Compound  Symmetry  Method  Estimated band gap E_g [eV]
HfBiAs  P21/c  ML-r²SCAN  0.00